Machine-learning estimates, not calculations

cubic ZrC(100) grown on monoclinic BiVO4(010) by ML-r2SCAN+rVV10 (remark: this method failed a lab check: work of separation) => work of separation 1.28 J/m²
hexagonal NbN(10-10) grown on WC-type ZrTe(10-10) by ML-r2SCAN+rVV10 => work of separation 0.4 J/m²
cubic TiN(100) grown on body-centered tetragonal In(101) by ML-r2SCAN+rVV10 => work of separation 0.97 J/m²
tetragonal BiOCl(001) grown on tetragonal SrS2(112) by ML-r2SCAN+rVV10 => work of separation 0.44 J/m²
tetragonal BaSrTi2O6(100) [perovskite (110)] grown on cubic ZnSe(110) by ML-r2SCAN+rVV10 => work of separation 0.7 J/m²
trigonal TiSe2(0001) grown on α-MoGe2(001) by ML-r2SCAN+rVV10 => work of separation 1.44 J/m²
monoclinic ZnWO4(110) grown on zircon-type HfSiO4(100) by ML-r2SCAN+rVV10 => work of separation 0.84 J/m²
Fm-3m Pt(100) on I-42d ZnCN2(100) by ML-r2SCAN+rVV10 (remark: this method failed a lab check: work of separation) => work of separation 0.91 J/m²
R-3m BaGeF6(10-10) on Fm-3m BaSe(100) by ML-r2SCAN+rVV10 => work of separation 0.28 J/m²
1T'-MoTe2(001) grown on rhombohedral Y2C(10-14) by ML-r2SCAN+rVV10 => work of separation 1.41 J/m²
Ga(010) on top of scheelite-type SrMoO4(001) by ML-r2SCAN+rVV10 (remark: this method failed a lab check: a work of adhesion's change between two substrates) => work of separation 0.33 J/m²
rhombohedral Y2C(0001) grown on cubic Rb2TeCl6(111) by ML-r2SCAN+rVV10 (remark: this method failed a lab check: work of separation) => work of separation 2.75 J/m²
hexagonal Zn(0001) grown on orthorhombic V2MoO8(010) by ML-r2SCAN+rVV10 (remark: this method failed a lab check: work of separation) => work of separation 0.89 J/m²
orthorhombic SrCaSn(001) grown on hexagonal Si3N4(10-10) by ML-r2SCAN+rVV10 => work of separation 1.86 J/m²
tetragonal CuAu(001) grown on monoclinic ZrS3(001) by ML-r2SCAN+rVV10 (remark: this method failed a lab check: work of separation) => work of separation 1.55 J/m²
hexagonal MoSe2(0001) grown on tetragonal ScPO4(100) by ML-r2SCAN+rVV10 => work of separation 0.37 J/m²